Estimates, from a fitted model

For each compound: ML-estimated elastic constant C11 [GPa]; ML-estimated polycrystalline bulk modulus [gigapascals]
CaCrCoO4 is 200, 119
Se0.5Mo0.5 is 100, 52
Ce3Nb3C8Cl4O18 is 90, 37.4
Si0.8Co2.528Re3.792Nb0.88 is 460, 316
Ba4Sr5MgNb2O15 is 170, 98
Re5Si3 is 470, 283
Si2Os is 360, 222
KYO2 is 210, 85
Dy3MoP5 is 180, 108
TeZn2 is 66, 40.8
PdY4 is 73, 52
AuZn2 is 140, 108
Pd0.05Pt0.95 (#225) is 350, 286
RbFeTe2 is 31, 19.1
Ti0.66V0.34 is 140, 114
CoRh2 is 360, 235